Estimates for ideal, clean interfaces

estimated r²SCAN+rVV10 run on Au (110)/ScGe (111) junction finished: work of separation = 2.23 J/m²
estimated r²SCAN+rVV10 run on P63/mcm Ti5Si3(10-10) on P42/mnm V8N(100) finished: work of separation = 5.37 J/m²
estimated r²SCAN+rVV10 run on PtSi (101)/Ni (111) junction finished: work of separation = 3.68 J/m²
estimated r²SCAN+rVV10 run on FeSn (20-21)/ScRh3 (110) junction finished: work of separation = 3.2 J/m²
estimated r²SCAN+rVV10 run on Pd (111)/TmAu (110) junction finished: work of separation = 3.95 J/m²
estimated r²SCAN+rVV10 run on Cmcm YSi(010) on P63/mmc Ru(0001) finished: work of separation = 3.01 J/m²
estimated r²SCAN+rVV10 run on IrO2 (110)/PtGe2 (110) junction finished: work of separation = 1.84 J/m²
estimated r²SCAN+rVV10 run on MoP (10-11)/NdAlO3 (10-14) junction (remark: this method failed a lab check: work of separation) finished: work of separation = 1.54 J/m²